Values estimated by a neural network for materials that may not exist (not calculations)

Q: What does ML-r²SCAN with HSE06 band edges give for an oxygen interstitial in ordered Ba0.125Sr0.375Ca0.5CO3 [Cmce] (at the defect's most favorable μ limit) (remark: further charges may be stable)?
A: The formation energy with Fermi level in mid gap is 1.5 eV.

Q: What does ML-r²SCAN+rVV10 with HSE06 band edges give for interstitial Ca in SrCa5Te6 [C2/m] (in the growth that favours it most) (remark: further charges may be stable)?
A: The formation energy with Fermi level in mid gap is 1.5 eV.

Task: estimate the ML-r²SCAN with HSE06 band edges result for a titanium substitutional on aluminum in chalcopyrite Ga0.5Al0.5P (at the defect's most favorable μ limit) (remark: further charges may be stable).
Answer: formation energy with Fermi level in mid gap 1.8 eV

Task: estimate the ML-r²SCAN+rVV10 with HSE06 band edges result for a hydrogen interstitial in ordered In0.4375Ga0.0625Al0.5As [P-4] (at the defect's most favorable μ limit) (remark: further charges may be stable).
Answer: formation energy with Fermi level in mid gap 1.9 eV

Task: estimate the ML-r²SCAN+rVV10 with HSE06 band edges result for a tellurium substitutional on iodine in thorium nitride iodide [P4/nmm] (at the defect's most favorable μ limit) (remark: further charges may be stable).
Answer: formation energy with Fermi level in mid gap 0.3 eV

Q: What does ML-r²SCAN with HSE06 band edges give for a lithium substitutional on zinc in MnSrZn2O2Se2 [P3m1] (at the defect's most favorable μ limit) (remark: further charges may be stable)?
A: The formation energy with Fermi level in mid gap is 0.3 eV.

Task: estimate the ML-r²SCAN with HSE06 band edges result for an yttrium substitutional on cadmium in cadmium oxyorthosilicate [P4/nmm] (at the defect's most favorable μ limit) (remark: further charges may be stable).
Answer: formation energy with Fermi level in mid gap -1.1 eV

Q: What does an ML model of the study of a defect (r²SCAN, against HSE06's band edges) give for an iron substitutional on indium in In2AlP3 [I-4m2] (remark: further charges may be stable)?
A: The defect's formation energy in mid-gap, under the growth that favours it is 1.4 eV.

Q: What does ML-r²SCAN with HSE06 band edges give for P vacancy in AlPS [P213] (in the growth that favours it most) (remark: further charges may be stable)?
A: The formation energy with Fermi level in mid gap is 1.7 eV.

Q: What does an ML model of the study of a defect (r²SCAN, against HSE06's band edges) give for a hydrogen interstitial in YPS [P21/c] (remark: further charges may be stable)?
A: The defect's formation energy in mid-gap, under the growth that favours it is 1.3 eV.

Task: estimate the ML model of the study of a defect (r²SCAN+rVV10, against HSE06's band edges) result for interstitial H in Ga4Sb3As [I-42m] (remark: further charges may be stable).
Answer: defect's formation energy in mid-gap, under the growth that favours it 2.0 eV

Q: What does ML-r²SCAN with HSE06 band edges give for Rh on Zr's site in Hf2ZrAu4Sn4 [I-42m] (in the growth that favours it most) (remark: further charges may be stable)?
A: The formation energy with Fermi level in mid gap is 2.3 eV.